# Predictions of a model fitted to DFT for possibly hypothetical materials (not simulated directly)

| compound | space group | system | theory | remark | result |
|---|---|---|---|---|---|
| Zn2BeBi4Te9 | C2 | - | ML-r2SCAN+rVV10 | - | bulk modulus 28.8 GPa |
| MgNb3V3InGa4 | Cmmm | - | ML-DFT (r2SCAN) | - | estimated band gap 0.00 eV |
| RuSi | P213 | interstitial hydrogen atom | an ML model of the study of a defect (r2SCAN, against HSE06's band edges) | further charges may be stable | defect's formation energy in mid-gap, under the growth that favours it 1.54 eV |
| Ra2PbTiO6 | Cm | - | ML-hybrid DFT (HSE06) | - | electronic permittivity 5.11 |